Surrogate-model predictions

When a nearest-neighbor pair of a Ti interstitial and an extra, interstitial Co atom in rutile TiO2 is calculated with surrogate HSE06, the binding energy associated with Co_i(+1) + Ti_i(+3) → Co_i–Ti_i(+4) is 0.08 eV.
When the P_C-Te_C complex in 4H-SiC (P63mc) is calculated with ML-HSE06, the binding energy of the neutral pair is -0.13 eV.
We ran surrogate HSE06 on a single K interstitial immediately neighbouring a vacancy on the O sublattice in α-quartz SiO2 and found that its complex binding energy, v_O(0) + K_i(0) → v_O–K_i(0) is 1.57 eV.
We ran surrogate HSE06 on substitutional Sb on the Mg sublattice paired with a Sc atom occupying a Mg site in rock-salt MgO and found that its pair binding energy at total charge +2 is -0.29 eV.
When Fe substituting for Hf next to Sc at a Hf site in monoclinic HfO2 is calculated with ML-HSE06 (remark: shallow levels aren't counted), the transition level below conduction band (-2/-3) is 2.06 eV.
When the Hf_In-Re_In pair in bixbyite In2O3 is calculated with estimated HSE06 (remark: shallow levels aren't counted), the +2/+1 level below the conduction band minimum is 0.1 eV.
We ran ML-predicted HSE06 on interstitial H next to interstitial vanadium (V, which isn't a vacancy) in θ-Al2O3 (C2/m) and found that its binding energy (positive if they attract) (H_i(-1) + vanadium_i(+2) → H_i–vanadium_i(+1)) is 2.32 eV.
We ran ML-estimated HSE06 on Fe on B's site next to interstitial Li in zinc-blende BAs and found that its binding energy (positive if they attract) (between neutral defects) is 2.76 eV.